Values estimated by a neural network for possibly hypothetical materials.

ML-r2SCAN with hybrid band edges run on 4H-SiC/a-Zn0.9Ta0.1O1.15 interface (remark: a learned potential made the glass; this method failed a lab check) finished: electron barrier = -1.51 eV
ML-r2SCAN with hybrid band edges, after melting in r2SCAN run on Ga2AsSb/a-Sc2O3 interface (remark: this method failed a lab check) finished: electron barrier = 2.38 eV
ML-r2SCAN with hybrid band edges run on 4H-SiC/a-B0.5Si0.5O0.7N0.7 interface (remark: a learned potential made the glass; this method failed a lab check) finished: electron barrier = 2.92 eV
ML-r2SCAN with hybrid band edges run on amorphous Si1O1.22N0.52 on AlGaAs2 (remark: a learned potential made the glass; this method failed a lab check) finished: electron barrier = 2.47 eV
ML-r2SCAN with hybrid band edges run on Ge/a-B0.8Ga0.2O1.5 interface (remark: a learned potential made the glass; this method failed a lab check) finished: electron barrier = 3.73 eV
ML-r2SCAN with hybrid band edges run on Ge/a-Lu0.8Ba0.2O1.4 interface (remark: a learned potential made the glass; this method failed a lab check) finished: electron barrier = 2.60 eV
ML-r2SCAN with hybrid band edges run on monolayer MoS2/a-Ta0.8Ge0.2O2.4 interface (remark: a learned potential made the glass; this method failed a lab check) finished: electron barrier = 1.19 eV
ML-r2SCAN with hybrid band edges run on Si/a-Dy0.7Ti0.3O1.65 interface (remark: a learned potential made the glass; this method failed a lab check; 4f levels left out) finished: electron barrier = 1.28 eV
ML-r2SCAN with hybrid band edges run on Si3Ge/a-La0.6Ta0.4O1.9 interface (remark: a learned potential made the glass; this method failed a lab check) finished: electron barrier = 1.91 eV
ML-r2SCAN with hybrid band edges run on GaN/a-Hf0.8Be0.2O1.1N0.47 interface (remark: a learned potential made the glass; this method failed a lab check) finished: electron barrier = 1.20 eV
ML-r2SCAN with hybrid band edges run on GaN/a-Ge0.6Ba0.4O1.6 interface (remark: a learned potential made the glass; this method failed a lab check) finished: electron barrier = 1.29 eV
ML-r2SCAN with hybrid band edges run on GaN/a-Nb0.9Al0.1O2.4 interface (remark: a learned potential made the glass; this method failed a lab check) finished: electron barrier = 0.83 eV
ML-r2SCAN with hybrid band edges run on monolayer MoTe2/a-TaPO4 interface (remark: a learned potential made the glass; this method failed a lab check) finished: electron barrier = 0.62 eV
ML-r2SCAN with hybrid band edges run on GaN/a-Cd0.9Al0.1O1.05 interface (remark: a learned potential made the glass; this method failed a lab check) finished: electron barrier = -1.49 eV
ML-r2SCAN with hybrid band edges run on GaN/a-Ge0.9Al0.1O1.95 interface (remark: a learned potential made the glass; this method failed a lab check) finished: electron barrier = 1.10 eV
ML-r2SCAN with hybrid band edges run on GaN/a-Ca2Lu2O5 interface (remark: a learned potential made the glass; this method failed a lab check) finished: electron barrier = 1.25 eV
ML-r2SCAN with hybrid band edges run on InGaP2/a-Zn0.6Ga0.4O1.2 interface (remark: a learned potential made the glass; this method failed a lab check) finished: electron barrier = -0.25 eV
ML-r2SCAN with hybrid band edges run on InP/a-Ta2O3 interface (remark: a learned potential made the glass; this method failed a lab check) finished: electron barrier = 1.75 eV
ML-r2SCAN with hybrid band edges run on 4H-SiC/a-Dy0.8Si0.2O1.6 interface (remark: a learned potential made the glass; this method failed a lab check; 4f levels left out) finished: electron barrier = 0.64 eV
ML-r2SCAN with hybrid band edges run on GaAs/a-Be0.8Ti0.2O1.2 interface (remark: a learned potential made the glass; this method failed a lab check) finished: electron barrier = 1.64 eV
ML-r2SCAN with hybrid band edges run on amorphous Y0.9Nb0.1O1.6 on 4H-SiC (remark: a learned potential made the glass; this method failed a lab check) finished: electron barrier = -0.11 eV
ML-r2SCAN with hybrid band edges run on amorphous Ti0.6Sn0.4O2 on GaN (remark: a learned potential made the glass; this method failed a lab check) finished: electron barrier = 0.36 eV
ML-r2SCAN with hybrid band edges run on InGaAs2/a-Dy0.8Si0.2O1.6 interface (remark: a learned potential made the glass; this method failed a lab check; 4f levels left out) finished: electron barrier = 2.96 eV
ML-r2SCAN with hybrid band edges run on amorphous TiO2 on monolayer MoSe2 (remark: a learned potential made the glass; this method failed a lab check) finished: electron barrier = -0.04 eV